Estimates, from a fitted model

# ML-estimated Debye temperature [K]; ML-estimated bulk modulus B [GPa]; ML-estimated enthalpy of formation ΔH_f [eV per atom]; ML-estimated volume per atom [Å³]
AuEuSi3 [I4mm, No. 107] = 321 93 -0.48 18.96
C2OV6 = 598 242 -0.86 10.85
InLuNi = 238 96 -0.53 19.25
B2Pt = 404 274 -0.08 9.63
Ag4LuPd = 223 112 -0.30 17.88
MnP6Sm2 = 426 97 -0.92 17.86
Pr0.04La0.96Cu2Ge2 = 345 93 -0.57 18.03
Ga9Rh3Y2 = 345 117 -0.70 16.66